amorphous La66Sb27Y7 oxide was studied in an ML model of a learned potential, where its density equals 5.56 g/cm³.